Properties predicted by machine learning for materials that may not exist (not simulated directly)

Cs₂TeBr₆(100) on Ge(100) was studied in ML-r²SCAN+rVV10 with HSE06 band edges, where its ΔE_v (film relative to the substrate) equals -1.93 eV.

P42/mnm ZnF2(100) on R-3m Sb2Te3(0001) was studied in ML-r²SCAN+rVV10 with HSE06 band edges, where its ΔE_v (film relative to the substrate) equals -5.20 eV.

Within ML-r²SCAN+rVV10 with HSE06 band edges, AlGa₃N₄(010) [wurtzite (11-20)] on hexagonal CdSe(11-20) is found to have a ΔE_v (film relative to the substrate) of -0.72 eV.

Within ML-r²SCAN+rVV10 with HSE06 band edges, OsP₂(101) on TiNiSn(100) is found to have a ΔE_v (film relative to the substrate) of 0.04 eV.

LaAsTe(001) on SnTe(110) was studied in ML-r²SCAN+rVV10 with HSE06 band edges, where its ΔE_v (film relative to the substrate) equals -0.35 eV.

Within ML-r²SCAN+rVV10 with HSE06 band edges, Sr₂PdO₃(001) on Zn₂PN₃(100) is found to have a ΔE_v (film relative to the substrate) of -0.23 eV.

Within ML-r²SCAN+rVV10 with HSE06 band edges, SrAgP(0001) on BeS(110) is found to have a ΔE_v (film relative to the substrate) of 3.84 eV.

Within ML-r²SCAN+rVV10 with HSE06 band edges, Fm-3m MgO(100) on Pnma MgB4(101) is found to have a ΔE_v (film relative to the substrate) of -4.37 eV.

P-6m2 GaSe(0001) on Pnma SrZnO2(001), fit 2 was studied in ML-r²SCAN+rVV10 with HSE06 band edges, where its ΔE_v (film relative to the substrate) equals 0.95 eV.

P-4m2 AlInP2(100) [zincblende (110)] on P21/c LaVO4(010), fit 2 was studied in ML-r²SCAN+rVV10 with HSE06 band edges, where its ΔE_v (film relative to the substrate) equals 3.55 eV.

Cmc21 Cs2Se3(010) on P-3m1 CaMg2N2(0001), fit 2 was studied in ML-r²SCAN+rVV10 with HSE06 band edges, where its ΔE_v (film relative to the substrate) equals -0.84 eV.

tetragonal ZrO₂(001) on B(01-12) was studied in ML-r²SCAN+rVV10 with HSE06 band edges, where its ΔE_v (film relative to the substrate) equals -4.26 eV.

Within ML-r²SCAN+rVV10 with HSE06 band edges, RbAlF₄(100) on Sc₂Se₃(001) is found to have a ΔE_v (film relative to the substrate) of -5.66 eV.

MoSe₂(0001) on InP(111)B was studied in ML-r²SCAN+rVV10 with HSE06 band edges, where its ΔE_v (film relative to the substrate) equals -0.48 eV.

Within ML-r²SCAN+rVV10 with HSE06 band edges, BeO₂H₂(001) on cubic C(100), coincidence cell 4 is found to have a ΔE_v (film relative to the substrate) of -3.37 eV.

Within ML-r²SCAN+rVV10 with HSE06 band edges, LiRhO₂(0001) on BaB₂Se₆(001) is found to have a ΔE_v (film relative to the substrate) of 0.85 eV.

Within ML-r²SCAN+rVV10 with HSE06 band edges, CdCl₂(0001) on SiO₂(101) [I-42d] is found to have a ΔE_v (film relative to the substrate) of 1.39 eV.

Nd₂O₃(0001) on rhombohedral LaAlO₃(0001) was studied in ML-r²SCAN+rVV10 with HSE06 band edges (remark: 4f levels left out), where its ΔE_v (film relative to the substrate) equals 0.76 eV.

Within ML-r²SCAN+rVV10 with HSE06 band edges, P63mc AlN(11-20) on Cmcm BaPdS2(110) is found to have a ΔE_v (film relative to the substrate) of -1.42 eV.

Within ML-r²SCAN+rVV10 with HSE06 band edges, ZnSiN₂(010) on RbLaSe₂(10-14) is found to have a ΔE_v (film relative to the substrate) of -0.83 eV.

Within ML-r²SCAN+rVV10 with HSE06 band edges, P212121 BaSiO3(001) on I41/a BaAu2O4(112) is found to have a ΔE_v (film relative to the substrate) of -1.05 eV.

Within ML-r²SCAN+rVV10 with HSE06 band edges, InTaO₄(010) on PbTi₃O₇(100) is found to have a ΔE_v (film relative to the substrate) of -1.31 eV.

LaOF(001) on LiAlGe(110) was studied in ML-r²SCAN+rVV10 with HSE06 band edges, where its ΔE_v (film relative to the substrate) equals -4.17 eV.

Within ML-r²SCAN+rVV10 with HSE06 band edges, tetragonal HfO₂(001) on Nd₂O₃(0001) (remark: 4f levels left out) is found to have a ΔE_v (film relative to the substrate) of -1.01 eV.